{"compound": "In-Yb-Ru compound InYb₂Ru₃", "space_group": "P-3m1", "method": "ML-r²SCAN", "average sound velocity [km s⁻¹]": 2.4}
{"compound": "Nb3InB8", "space_group": "P6/mmm", "method": "ML-r²SCAN", "average sound velocity [km s⁻¹]": 4.8}
{"compound": "CaPt2ScGe", "space_group": "P4/nmm", "method": "ML-r²SCAN", "average sound velocity [km s⁻¹]": 2.1}
{"compound": "manganese iron platinum oxide (Mn₂FePtO₆)", "space_group": "R3", "method": "ML-r²SCAN+U", "average sound velocity [km s⁻¹]": 3.5}
{"compound": "Ge3 Hg1 O4 Sr12", "space_group": "Pm-3m", "method": "ML-r²SCAN+rVV10", "average sound velocity [km s⁻¹]": 3.1}
{"compound": "titanium aluminum germanide (Ti₂AlGe)", "space_group": "P2₁/m", "method": "ML-r²SCAN", "average sound velocity [km s⁻¹]": 4.2}
{"compound": "ordered Ba₀.₅Sr₀.₅Ni", "space_group": "Amm2", "method": "ML-r²SCAN", "average sound velocity [km s⁻¹]": 1.8}
{"compound": "Au14 S22 Se8 Sn7 Sr9", "space_group": "P1", "method": "ML-r²SCAN+rVV10", "average sound velocity [km s⁻¹]": 1.5}
{"compound": "BaPd2Te4", "space_group": "P21/m", "method": "ML-r²SCAN+rVV10", "average sound velocity [km s⁻¹]": 1.7}
{"compound": "As1 In3 Ni15 P2", "space_group": "P4/mmm", "method": "ML-r²SCAN", "average sound velocity [km s⁻¹]": 3.2}
{"compound": "Na-Zn-Sn compound Na₂ZnSn₃", "space_group": "Cm", "method": "ML-r²SCAN", "average sound velocity [km s⁻¹]": 1.9}
{"compound": "titanium niobium germanide (TiNbGe)", "space_group": "P4/nmm", "method": "ML-r²SCAN", "average sound velocity [km s⁻¹]": 3.2}